Surrogate-model predictions

GaSb, (Zr(Ga) + Cl(i)) complex
functional: ML-predicted HSE06
pair binding energy for neutral pair from neutral constituents (isolated defects minus complex): 0.94 eV

baddeleyite-type HfO2, (Fe(Hf) + Y(Hf)) complex
functional: ML-HSE06
pair binding energy for Fe(Hf)′′ + Y(Hf)′ ⇌ (Fe(Hf)-Y(Hf))′′′ (isolated defects minus complex): -0.34 eV

InP, (Al(In) + Ti(In)) complex
functional: ML-predicted HSE06
pair binding energy for Al(In)× + Ti(In)× ⇌ (Al(In)-Ti(In))× (isolated defects minus complex): -0.03 eV

diamond cubic Si in Fd-3m, vacancy of Si next to interstitial Na
functional: ML-estimated HSE06
remark: shallow levels aren't counted
(+1/0) charge transition level above the VBM: 0.23 eV

2H-WS2 in P63/mmc, In on W's site next to O on S's site
functional: ML-HSE06
pair binding energy for In(W)′ + O(S)× ⇌ (In(W)-O(S))′ (isolated defects minus complex): 0.41 eV

rhombohedral LaAlO3, In(i) migration, triply positive
functional: ML-estimated r2SCAN
migration barrier: 1.22 eV

4H-SiC, boron-on-silicon substitution complexed with a vanadium interstitial
functional: estimated HSE06
pair binding energy for B(Si)′ + vanadium(i)× ⇌ (B(Si)-vanadium(i))′ (isolated defects minus complex): 1.04 eV

corundum (Al2O3), (Re(Al) + Cu(i)) complex
functional: estimated HSE06
pair binding energy for Re(Al)• + Cu(i)• ⇌ (Re(Al)-Cu(i))•• (isolated defects minus complex): 0.15 eV

rutile SnO2, C(i) migration, net charge 0
functional: ML-estimated r2SCAN
migration barrier: 1.51 eV

zinc-blende GaAs in F-43m, Li on Ga's site next to interstitial O
functional: ML-predicted HSE06
remark: shallow levels aren't counted
(0/-1) charge transition level above the VBM: 0.35 eV

CdTe, Au(i) migration, singly positive
functional: ML-estimated r2SCAN
migration barrier: 0.4 eV

h-BN in P63/mmc, C on N's site next to Mg on B's site
functional: ML-predicted HSE06
pair binding energy for C(N)× + Mg(B)× ⇌ (C(N)-Mg(B))× (isolated defects minus complex): 1.25 eV

MgO in Fm-3m, As on Mg's site next to Zn on Mg's site
functional: estimated HSE06
remark: shallow levels aren't counted
(-1/-2) charge transition level above the VBM: 6.21 eV

C in Fd-3m, Sn on C's site next to interstitial Na
functional: ML-HSE06
pair binding energy for Sn(C)× + Na(i)• + 2 e⁻ ⇌ (Sn(C)-Na(i))′ (isolated defects minus complex): 0.46 eV

ZnO, (F(i) + K(i)) complex
functional: estimated HSE06
pair binding energy for F(i)× + K(i)• ⇌ (F(i)-K(i))• (isolated defects minus complex): 0.38 eV

β-Si3N4 in P63/m, As on N's site next to a vacancy of Si
functional: estimated HSE06
pair binding energy for As(N)× + V(Si)′′′ ⇌ (As(N)-V(Si))′′′ (isolated defects minus complex): 2.95 eV